Formula & Space group & Method & Result \\
\hline
Sr$_2$Co$_3$As$_2$O$_2$ & I4/mmm & ML-r2SCAN & ω$_p$ 2.47 eV \\
Zr3TiNi4 & P4/mmm & ML-r2SCAN & ω$_p$ 4.43 eV \\
HfCo$_3$Si$_2$ & P6/mmm & ML-r2SCAN & ω$_p$ 4.58 eV \\
Ba$_6$Rh$_2$Au & P$\bar{3}$1m & ML-r2SCAN & ω$_p$ 2.18 eV \\
HfAl$_2$Si & P2/m & ML-r2SCAN & ω$_p$ 4.69 eV \\
Sr2IrBiP & P4/mnc & ML-r2SCAN+rVV10 & ω$_p$ 4.12 eV \\
La$_2$Rh$_2$Ge & P$\bar{1}$ & ML-r2SCAN & ω$_p$ 2.29 eV \\
Sc$_3$CoGa$_3$Si$_2$ & P$\bar{6}$2m & ML-r2SCAN & ω$_p$ 2.85 eV \\
MoMnIrSi & F$\bar{4}$3m & ML-r2SCAN & ω$_p$ 2.45 eV \\
Mg$_8$AgIn$_2$ & P4/mmm & ML-r2SCAN & ω$_p$ 6.30 eV \\
Ca$_5$Cu$_4$Ag$_6$Pd$_{10}$Rh$_2$ & P1 & ML-r2SCAN & ω$_p$ 3.11 eV \\
Ca$_3$Zn$_4$Al$_7$ & C2/m & ML-r2SCAN & ω$_p$ 4.26 eV \\
GaCu$_3$ & Pm$\bar{3}$m & an ML model of the bands' velocities (r2SCAN, with PBEsol's spin-orbit correction) & Drude plasma frequency calculated with r2SCAN 8.88 eV \\
Sc$_4$Bi$_2$AsTe & P2/m & ML-r2SCAN+rVV10 & ω$_p$ 3.34 eV \\
Nb$_2$CrPd$_9$ & P4/mmm & ML-r2SCAN & ω$_p$ 2.41 eV \\
ZnGa2Si3Sn8P4 & Pnma & ML-r2SCAN & ω$_p$ 1.07 eV \\